# Output of a DFT surrogate (not first-principles results)

Task: estimate the ML-r2SCAN+rVV10 result for monolayer ZrSe2 on a Cu(100) electrode.
Answer: unrelaxed work of adhesion 1.1 J m⁻²

Q: What does ML-r2SCAN+rVV10 give for monolayer MoSi2N4 on an Ag(100) electrode?
A: The unrelaxed work of adhesion is 0.4 J m⁻².